Machine-learning estimates, not calculations

Formula  Functional  Remark  Work of separation W$_{sep}$ [J/m²]
trigonal Ta$_{2}$C (10-10) on hexagonal Re (0001)  ML-estimated r2SCAN+rVV10  -  5.95
cubic Ge (110) on tetragonal Tb$_{2}$O$_{2}$Te (103)  ML-estimated r2SCAN+rVV10  -  0.95
P-3m1 CaMg2N2(0001) on Cmcm BaZnOS(110)  ML-estimated r2SCAN+rVV10  -  1.5
orthorhombic NiGe (101) on cubic MgAg (100)  ML-estimated r2SCAN+rVV10  -  2.33
hexagonal WN (10-12) on CrB-type NiB (111)  ML-estimated r2SCAN+rVV10  -  4.53
monoclinic Ga$_{4}$GeO$_{8}$ (001) on tetragonal AlInAs$_{2}$ (001) [zincblende (100)]  ML-estimated r2SCAN+rVV10  -  0.76
cubic Ir (111) on rhombohedral PtTe (0001)  ML-estimated r2SCAN+rVV10  -  1.93
body-centered cubic W (100) on B2 TmTl (111)  ML-estimated r2SCAN+rVV10  -  3.21
cubic ZnSe$_{2}$ (100) on cubic ScPdSb (100)  ML-estimated r2SCAN+rVV10  -  1.35
Ca (001) in contact with Al-ended AlB$_{2}$ (0001) (aluminium diboride type)  ML-estimated r2SCAN+rVV10  this method has passed no lab check, and failed one on pairs that react  1.4
K (110) in contact with TiO$_{2}$ (100) (rutile structure)  ML-estimated r2SCAN+rVV10  this method failed a lab check: a work of adhesion's change between two substrates  1.06
P4/nmm SrTiN2(001) on Fm-3m SnF3(100)  ML-estimated r2SCAN+rVV10  -  0.75
cubic Ca (100) on cubic AlP (110)  ML-estimated r2SCAN+rVV10  this method failed a lab check: work of separation  1.4
tetragonal CuInSe$_{2}$ (101) on skutterudite IrAs$_{3}$ (110)  ML-estimated r2SCAN+rVV10  -  1
orthorhombic Ag$_{2}$SO$_{4}$ (001) on P-AuBr (001)  ML-estimated r2SCAN+rVV10  -  0.29
orthorhombic Ir$_{2}$Si (001) on orthorhombic YF$_{3}$ (010)  ML-estimated r2SCAN+rVV10  this method failed a lab check: work of separation  0.42
pyrite CoS$_{2}$ (100) on chalcopyrite MgGeP$_{2}$ (100)  ML-estimated r2SCAN+rVV10  this method failed a lab check: work of separation  0.87
L12 TmIn$_{3}$ (110) on cubic MgAl$_{2}$O$_{4}$ (110)  ML-estimated r2SCAN+rVV10  this method failed a lab check: work of separation  1.43
rhombohedral B$_{13}$C$_{2}$ (0001) on hexagonal BaAg$_{5}$ (0001)  ML-estimated r2SCAN+rVV10  -  2.45
CuAu-type NbIr (101) on orthorhombic BiTaO$_{4}$ (010)  ML-estimated r2SCAN+rVV10  this method failed a lab check: work of separation  2.05
tetragonal Cu$_{2}$CdSnS$_{4}$ (001) on cubic Si (111)  ML-estimated r2SCAN+rVV10  -  1.65
Cmc21 Si2N2O(100) on I4/mmm Li2CN2(101)  ML-estimated r2SCAN+rVV10  -  2.34
P-6m2 ZrTe(10-10) on P6/mmm VB2(10-11)  ML-estimated r2SCAN+rVV10  -  0.8
cubic Laves phase NdMg$_{2}$ (110) on hexagonal MoC (10-10)  ML-estimated r2SCAN+rVV10  -  3.41